These calculated values have been blurred a little, so none is exact

compound & space group & case & theory & diffusion barrier (along [0 0 1]) [eV] \\
\hline
Si3N4 & P63/m & migration of interstitial Zr, β-phase, charge +2, unpaired electrons: 2 & approximate r2SCAN & 0.64 \\